Learned estimates of DFT results for materials that may not exist (not first-principles results).

At the ML-GGA-PBEsol level, a (1 3 0)-oriented CGeMn$_3$ surface (space group Cmcm) shows an electron work function of 4.68 eV.
According to ML-r²SCAN, a (1 1 2)-oriented GaIrRh$_6$ surface (space group P4/mmm) has an electron work function of 5.06 eV.
According to ML-r²SCAN, a (1 1 0)-oriented Mn$_4$SbSi$_3$Zr$_4$ surface (space group Pnma) has an electron work function of 3.77 eV.
At the ML-r²SCAN level, a (1 0 3)-oriented B$_4$Mo$_3$ surface (space group Immm) shows an electron work function of 4.70 eV.